# Estimates from a network trained on simulations for materials that may not exist (not simulated directly)

Calculations on Te8Ru6N5O12 (space group C2/m) with ML-DFT (r2SCAN) yield a cohesive energy of 4.20 eV/atom. Calculations on BaY2Nb2Pd4AuSe12 (space group P3) with ML-r2SCAN+rVV10 yield a cohesive energy of 4.65 eV/atom.